Rough figures, taken from calculations and perturbed at random

hafnium(IV) oxide (Pca2₁, #29), C–F complex (C_O–F_O) | approximate DFT-HSE06 (remark: the host may rearrange around C_O–F_O(+7); C_O–F_O(+7) may not be converged; the host may rearrange around C_O–F_O(+5); C_O–F_O(+5) may not be converged) | transition level ε(7+/5+) measured from the VBM 1.87 eV